# A fitted model's guesses for possibly hypothetical materials

Formula & Space group & Method & Vibrational free energy at 298 K [meV per atom] \\
\hline
triclinic Ga$_{2}$MnTeSe$_{3}$ & P1 & ML-r2SCAN+rVV10 & -35 \\
BaBi2FeO6 & R3 & ML-r2SCAN+U & 5 \\
orthorhombic Cs$_{7}$O$_{2}$I$_{3}$ & Cmmm & ML-r2SCAN meta-GGA & -87 \\
monoclinic NiVLu$_{4}$Ba$_{3}$O$_{14}$ & P2 & ML-r2SCAN+U & 21 \\
RbBiSeS & R3m & ML-r2SCAN+rVV10 & -56 \\
monoclinic Ca$_{3}$RbCsTe$_{4}$ & Pc & ML-r2SCAN+rVV10 & -68 \\
SrAgAs & P-62m & ML-r2SCAN meta-GGA & -54 \\
orthorhombic MnSbSe$_{2}$Br & Pnma & ML-r2SCAN+rVV10 & -48 \\
monoclinic Bi$_{6}$Mn$_{2}$Sr$_{3}$Na$_{2}$O$_{16}$ & C2 & ML-r2SCAN meta-GGA & 9 \\
monoclinic BiLaO$_{4}$ & C2/c & ML-r2SCAN meta-GGA & 22 \\
monoclinic Ca$_{2}$SrMg$_{3}$Te$_{6}$ & C2/m & ML-r2SCAN+rVV10 & -46 \\
MnSnTeO6 & P-31c & ML-r2SCAN+U & 46 \\
monoclinic In$_{2}$TaSc$_{2}$Y$_{2}$SbO$_{14}$ & P2$_{1}$/c & ML-r2SCAN meta-GGA & 39 \\
NpTlAg3Mo2P2O18 & P-1 & ML-r2SCAN meta-GGA & 33 \\
orthorhombic germanium disulphide (GeS$_{2}$) & Cmc2$_{1}$ & ML-r2SCAN+rVV10 & -2 \\
monoclinic Pb$_{2}$O$_{5}$Sn & C2/m & ML-r2SCAN meta-GGA & 13 \\
Sr6As3N & R-3 & ML-r2SCAN+rVV10 & -42 \\
tetragonal AlCuSi$_{2}$N$_{4}$ & I-4 & ML-r2SCAN meta-GGA & 83 \\
orthorhombic AlMgO$_{3}$ & Pnma & ML-r2SCAN+U & 62 \\
monoclinic Zn$_{3}$Sr$_{2}$Ba$_{4}$O$_{9}$ & C2/c & ML-r2SCAN meta-GGA & -2 \\
cubic InFePt$_{2}$ & Fm-3m & ML-r2SCAN meta-GGA & -51 \\
Co3MnSe4 & P-43m & ML-r2SCAN meta-GGA & -25 \\
orthorhombic CaCs$_{2}$Cl$_{6}$ & Immm & ML-r2SCAN+U & -55 \\
rhombohedral GeTe$_{4}$As$_{4}$S$_{4}$ & R-3m & ML-r2SCAN+rVV10 & -42 \\
Bi3ScO6 & Ia-3 & ML-r2SCAN meta-GGA & 8 \\
monoclinic SnCsSe$_{3}$ & C2/c & ML-r2SCAN+rVV10 & -63 \\
triclinic Al$_{2}$MnTe$_{3}$S & P1 & ML-r2SCAN+rVV10 & -25 \\
cubic HoClO & F-43m & ML-r2SCAN meta-GGA & 6 \\
orthorhombic Al$_{2}$Pt$_{3}$Ni$_{2}$ & Ibam & ML-r2SCAN meta-GGA & -17 \\
tetragonal Bi$_{2}$HoO$_{4}$F & P4/mmm & ML-r2SCAN meta-GGA & 8 \\
rhombohedral Bi$_{2}$ICrO$_{6}$ & R3 & ML-r2SCAN+U & 17 \\
tetragonal Hf$_{2}$Ac$_{2}$O$_{5}$Se$_{2}$ & I4/mmm & ML-r2SCAN meta-GGA & 3 \\